# A fitted model's guesses for possibly hypothetical materials

## Ba<sub>3</sub>LaAg<sub>4</sub>PdPt<sub>3</sub> (No. 187)
ML-r2SCAN results
plasma frequency: 3.23 eV

## Sr<sub>3</sub>Pt<sub>2</sub>Si<sub>2</sub> (No. 71)
ML-r2SCAN results
plasma frequency: 3.43 eV

## CrFeAs (No. 189)
ML-r2SCAN, from the Fermi surface results
mean plasma frequency: 1.82 eV

## Mg2Cu2Be15 (P4/nmm)
ML-r2SCAN results
plasma frequency: 4.44 eV

## BaSr<sub>3</sub>Si<sub>20</sub>Pd<sub>12</sub> (No. 5)
ML-r2SCAN results
plasma frequency: 2.47 eV

## Sc4Si3Bi5 (P-4m2)
ML-r2SCAN results
plasma frequency: 4.15 eV

## Ag<sub>3</sub>Zn<sub>8</sub>Ga<sub>2</sub> (No. 166)
ML-r2SCAN results
plasma frequency: 6.16 eV

## MoRhPt<sub>4</sub> (No. 216)
ML-r2SCAN results
plasma frequency: 4.57 eV